All values below are estimates from a machine-learned model of what the named method would give, not calculations or measurements. Some random noise has been added.

In the case of the defect in germanium made by adding one Ag atom in an interstitial position to a single SeV defect, the neutral-interstitial binding energy from surrogate HSE06 is 3.7 eV.
If you need the interstitial trapping energy for the Ag interstitial added to a vacancy decorated with four Si on adjacent substitutional sites in Ge (remark: all defects neutral), surrogate HSE06 gives 3.8 eV.
Note that the surrogate HSE06 incremental binding energy (separate cluster and interstitial minus the combined complex, all neutral) for a vacancy whose nearest neighbours include four S in Si (Fd-3m) after capturing Pt at an interstitial site is 0.79 eV.
Applied to a complex of the P_Si substitutional defect and an extra Na atom between lattice sites at nearest-neighbour separation in Si (Fd-3m), surrogate HSE06 gives the binding energy (cost of moving the two defects far apart, all species neutral) as 0.4 eV.
Within the surrogate HSE06 approximation, the pair binding energy (energy of the isolated neutral defects minus that of the neutral pair) for germanium containing a single Au atom replacing Ge and Fe at an interstitial site as nearest neighbours takes the value 1.1 eV.
At the surrogate HSE06 level, the defect-defect binding energy for Ge (Fd-3m) containing Ru on the Ge sublattice and the B-on-Ge substitution as nearest neighbours (remark: all defects neutral) is 0.1 eV.
Entry for Mn substituting for Si with Al occupying one Si site as its nearest neighbour in SiGe: surrogate HSE06 neutral-state binding energy = 0.46 eV.
